These calculated values have been blurred a little, so none is exact

Task: estimate the approximate DFT-HSE06 result for the Al_Hf–Nb_Hf pair in monoclinic hafnium(IV) oxide (P2₁/c, #14).
Answer: E_bind (neutral pair from neutral constituents, positive = bound) 3.34 eV